Rough figures, taken from calculations and perturbed at random

1. alpha-Al2O3 (R-3c), vacancy on the aluminum site next to an oxygen vacancy: approximate HSE06 (remark: the host may rearrange around v_Al–v_O(+2); v_Al can rearrange into a lower defect) binding energy of the complex formed via v_Al(0) + v_O(+2) → v_Al–v_O(+2) 1.75 eV
2. monoclinic HfO2, Ca_Hf-H_i pair: approximate HSE06 binding energy (positive if they attract) (Fermi level at mid-gap) 0.94 eV
3. zinc-blende SiC, substitutional B on the Si site directly beside substitutional B on the Si site: approximate HSE06 binding energy at E_F = mid-gap 0.09 eV
4. c-Si, Bi_Si substitutional defect adjacent to an extra Si atom between lattice sites: approximate HSE06 binding energy for Bi_Si(+1) + Si_i(+2) → Bi_Si–Si_i(+3) -0.62 eV